Estimated by a model fitted to DFT

hexagonal boron nitride, pair made of Mg incorporated on the B sublattice and Ga incorporated on the B sublattice (MgB–GaB) / estimated HSE06 / E_bind ((Ga_B–Mg_B)[0] from Ga_B[0] + Mg_B[0], energy released on pairing): 0.5 eV
wurtzite BeO [P63mc], Nb on Be's site next to interstitial K / ML-estimated HSE06 (remark: shallow levels aren't counted) / transition level ε(+/2+) measured from the VBM: 5.77 eV
θ-alumina, F diffusing interstitially, q = +1 / ML-estimated r2SCAN / migration barrier: 1.38 eV
zircon-type hafnium silicate, Mn diffusing interstitially, q = 0 / estimated HSE06 / migration barrier: 0.56 eV
α-quartz silica, Cr diffusing interstitially, q = +3 / ML-estimated r2SCAN / migration barrier: 0.52 eV
rutile SnO2 [P42/mnm], As on O's site next to Zn on Sn's site / ML-predicted HSE06 (remark: shallow levels aren't counted) / transition level ε(3+/5+) measured from the VBM: 0.75 eV
rutile titanium dioxide, pair made of interstitial vanadium and Li incorporated on the Ti sublattice / ML-predicted HSE06 (remark: shallow levels aren't counted) / transition level ε(2-/-) measured from the VBM: 2.96 eV
zinc oxide, pair made of interstitial H and Sc incorporated on the Zn sublattice (Hᵢ–Sc_Zn) / surrogate HSE06 / E_bind ((Sc_Zn–Hᵢ)[0] from Sc_Zn[+] + Hᵢ[+] + 2 e⁻, energy released on pairing): -0.38 eV
zircon-type ZrSiO₄, As diffusing interstitially, q = +3 / surrogate r2SCAN / migration barrier: 1.36 eV
gallium phosphide, Be diffusing interstitially, q = 0 / ML-estimated r2SCAN / migration barrier: 0.83 eV
α-quartz germanium dioxide, pair made of S incorporated on the O sublattice and P incorporated on the O sublattice (SO–PO) / ML-estimated HSE06 (remark: shallow levels aren't counted) / transition level ε(+/2+) measured from the VBM: 1.7 eV
β-gallium oxide, pair made of Nb incorporated on the Ga sublattice and Li incorporated on the Ga sublattice (NbGa–LiGa) / ML-HSE06 / E_bind (neutral defects, energy released on pairing): 5.52 eV